{"formula": "ZnCdSe (Zn fraction 0.6875)/CdMgSe (Cd fraction 0.625) interface, pseudomorphic on Zn0.875Cd0.125Se(001)", "xc": "ML-HSE06 with spin–orbit coupling", "remark": "this method failed a lab check", "CBM of Cd0.625Mg0.375Se relative to Zn0.6875Cd0.3125Se [eV]": -0.1}
{"formula": "amorphous Al0.54Si0.38Ta0.08Ox", "xc": "ML-r²SCAN", "remark": "a learned potential made the glass", "per-atom formation energy [eV atom⁻¹]": -3.0}
{"formula": "a-SiO2/a-HfO2 (oxide layer: 50% Tm + 50% Ti)", "xc": "ML-r²SCAN", "remark": "a learned potential made the glass; this method failed a lab check; the HfO2 is largely crystalline", "ΔVth [V]": -0.10}
{"formula": "TiCoGe2", "sg": "Pmm2", "xc": "ML-r²SCAN", "elastic shear modulus [GPa]": 76}
{"formula": "CaSiN2", "sg": "P212121, orthorhombic", "case": "(012) surface plane", "xc": "ML-r²SCAN", "ionization energy [eV]": 3.9}
{"formula": "Sr9Ca3CrMo3O24", "sg": "P4, tetragonal", "xc": "ML-r2SCAN, quasi-harmonic to first order", "r²SCAN orientation-averaged coefficient of linear thermal expansion at 300 K [10⁻⁶/K]": 11}
{"formula": "cubic NaBr (100)/orthorhombic NiSi (001) junction", "xc": "ML-r2SCAN+rVV10", "remark": "this method failed a lab check", "work of separation (WoS) [J/m^2]": 0.5}
{"formula": "ordered Ga0.2In0.8P", "sg": "Imm2, orthorhombic", "case": "P(In) defect", "xc": "ML-HSE06", "remark": "further charges may be stable", "(1+/0) level relative to the valence band maximum [eV]": 1.1}
{"formula": "cubic MgSe (100)/high-temperature BaSiO3 (001) junction, coincidence cell 2", "xc": "ML-r2SCAN+rVV10", "remark": "this method failed a lab check", "work of separation (WoS) [J/m^2]": 0.6}
{"formula": "TlInAl2S5", "sg": "Pna21, orthorhombic", "case": "temperature: 300", "xc": "ML-r²SCAN", "isotope-pure κph at T = 300 K, averaged over directions (BTE, r2SCAN) [W/m-K]": 0.5}
{"formula": "PbZrWO6", "sg": "P-31c, trigonal", "xc": "ML-r²SCAN", "mh* [m0]": 0.6}
{"formula": "AgSm2CoO5", "sg": "Immm, orthorhombic", "case": "(012) surface plane", "xc": "ML-r2SCAN+U", "surface energy [J/m^2]": 1.1}
{"formula": "3C-SiC (001) covered by PtIn2", "xc": "ML-r2SCAN with HSE06 band edges", "remark": "this method failed a lab check", "n-type Schottky barrier height [eV]": 0.8}
{"formula": "KBaRuCl6", "sg": "I-4", "xc": "ML-HSE06", "estimated band-gap energy [eV]": 2.0}
{"formula": "RbYb4Ge4", "sg": "Pnma, orthorhombic", "xc": "ML-r²SCAN", "estimated band-gap energy [eV]": 0.0}
{"formula": "Tl (0001) deposited on fluorite-type SrF2 (111)", "xc": "ML-r2SCAN+rVV10 with HSE06 band edges", "n-type Schottky barrier height [eV]": 3.0}
{"formula": "Tb4Se5", "sg": "I4/m", "case": "(112) surface", "xc": "ML-r²SCAN", "surface energy [J/m^2]": 0.6}
{"formula": "Y3Ga7SnPt2Au", "sg": "Amm2, orthorhombic", "case": "paired Y-on-Pt and Pt-on-Y antisites, charge: 0", "xc": "ML-r²SCAN", "site-exchange energy for two neighboring atoms [eV]": 3.0}
{"formula": "Li2BeGeSe4", "sg": "P1, triclinic", "case": "V(Li) defect, in the growth that favours it most", "xc": "ML-r2SCAN with HSE06 band edges", "remark": "further charges may be stable", "formation energy ΔEf with the Fermi level at the center of the bandgap [eV]": 0.3}
{"formula": "ordered NaAl0.5Ga0.5H8N4", "sg": "P-1, triclinic", "xc": "ML-r2SCAN+rVV10", "mh* [m0]": 9}
{"formula": "PbHf0.5Sn0.5O3/SrZrO3 interface, pseudomorphic on Ca0.5Pb0.5HfO3(001)", "xc": "an ML model of a dielectric-dependent hybrid with spin–orbit coupling", "remark": "this method failed a lab check", "CBM of SrZrO3 relative to PbHf0.5Sn0.5O3 [eV]": 1.4}
{"formula": "Ba2Ti7O16", "sg": "R-3", "xc": "ML-r²SCAN", "electronic contribution to the dielectric constant from r2SCAN": 6.2}
{"formula": "Mg8Be16Cd7ZnS32", "sg": "I-42m", "case": "(114) surface", "xc": "ML-r²SCAN", "surface energy [J/m^2]": 0.6}
{"formula": "La2PtPd3Si4", "sg": "P-4m2", "xc": "ML-r²SCAN", "bulk modulus K [GPa]": 134}
{"formula": "amorphous AlHoO3 on InGaAs2", "xc": "ML-r2SCAN with hybrid band edges", "remark": "a learned potential made the glass; this method failed a lab check; 4f levels left out", "CBM of AlHoO3 relative to InGaAs2 [eV]": 2.9}
{"formula": "CdAsP", "sg": "C2, monoclinic", "case": "(102) surface plane", "xc": "ML-r2SCAN+rVV10", "ionization energy [eV]": 4.9}
{"formula": "Ca2GeNb2O8", "sg": "C2/c, monoclinic", "case": "(100) surface plane, from the bulk band edges", "xc": "ML-r2SCAN+U", "ionization energy [eV]": 5.7}
{"formula": "KNbO3/CaZrO3 on CaTiO3(001)", "xc": "an ML model of a dielectric-dependent hybrid with spin–orbit coupling", "remark": "this method failed a lab check", "CBM of CaZrO3 relative to KNbO3 [eV]": 3.0}
{"formula": "HfMo2O8", "sg": "C2/c, monoclinic", "case": "Al(Hf) defect, in the growth that favours it most", "xc": "ML-r2SCAN with HSE06 band edges", "remark": "further charges may be stable", "formation energy ΔEf with the Fermi level at the center of the bandgap [eV]": 2.2}
{"formula": "SrYSi3", "sg": "Cmcm, orthorhombic", "xc": "ML-PBEsol", "estimated band-gap energy [eV]": 0.0}
{"formula": "Al8Fe3Ru10Rh8", "sg": "C2/m", "case": "(113) surface", "xc": "ML-RPBE", "E_ads of CO (RPBE) [eV]": -1.9}
{"formula": "Co2NbPd", "sg": "Fm-3m, cubic", "case": "(110) surface plane", "xc": "ML-RPBE", "DFT (RPBE) adsorption energy for H* [eV]": -0.6}